Properties predicted by machine learning for known or invented materials (not calculations):

Formula  Symmetry  Case  Method  Surface energy per unit area [J/m^2]
MnSnS4  P21/c  (001) surface  ML-r2SCAN+U  0.18